Estimates for ideal, clean interfaces

At the estimated r²SCAN+rVV10 level, Fm-3m CoSi2(110) on P-3m1 Co2AlSi2(11-20) shows a work of separation of 4.07 J/m².